Surrogate-model predictions

[surrogate HSE06] HfO2 (Pca21), Fe_i defect as a nearest neighbour of Zr on the Hf sublattice (remark: shallow levels aren't counted): energy of the +4/+3 transition below the conduction band bottom = 5.1 eV